The room-temperature ML-estimated elastic constant C11 in Li0.5K0.5F (space group Fm-3m) is 78 GPa.